These calculated values have been blurred a little, so none is exact.

Result for Zr migration by the vacancy mechanism in Ga2O3 (C2/m, β-phase, on Ga's site, paired with a vacancy of Ga, charge -2) (remark: r2SCAN's barrier changed by -0.36 eV from the smaller supercell to the larger, so it may not be converged in the cell's size), approximate r²SCAN level, upper-bound migration barrier for 2D percolation within the (0 0 1) plane: 3.1 eV.
Based on approximate r²SCAN, the activation barrier for 3D migration (upper bound) for In(i) diffusion in rhombohedral lanthanum aluminum oxide (R-3c, q=+1) (remark: r2SCAN's barrier changed by -0.31 eV from the smaller supercell to the larger, so it may not be converged in the cell's size) is estimated at 1.2 eV.
Approximate r²SCAN predicts the activation barrier for 3D migration (upper bound) for B(i) diffusion in zircon-type ZrSiO4 (I41/amd, q=+3) to be 1.9 eV.
As for Au(i) diffusion in hexagonal lanthanum(III) oxide (P-3m1, q=+1), the activation barrier for 3D migration (upper bound) with approximate r²SCAN comes out at 1.34 eV.
Turning to vacancy-assisted diffusion of substitutional sulfur on oxygen sites in β-gallia (C2/m, q=+2), the approximate r²SCAN activation barrier for 3D migration (upper bound) amounts to about 2.70 eV.
The activation barrier for 3D migration (upper bound) obtained with approximate r²SCAN for Ge(i) diffusion in wurtzite beryllium monoxide (P63mc, q=0) is about 0.9 eV.
Next is Br(i) diffusion in β-gallia (C2/m, q=-1) (remark: In r2SCAN a form with the displaced host atom further from the guest, or the host further rearranged, lies up to 0.2 eV below the lowest compact form), where approximate r²SCAN puts the activation barrier for 3D migration (upper bound) at about 3.15 eV.
System: Ti(i) diffusion in rhombohedral yttrium oxide fluoride (R-3m, q=+2, unpaired electrons: 2) (remark: 1 of the search's elastic bands or relaxations gave no result, which could hide a lower path; r2SCAN's barrier changed by +0.44 eV from the smaller supercell to the larger, so it may not be converged in the cell's size; In r2SCAN the search met a form with two or more host atoms on other elements' sites, 3.8 eV under the path's top); functional: approximate r²SCAN; activation barrier for 3D migration (upper bound): about 4.59 eV.
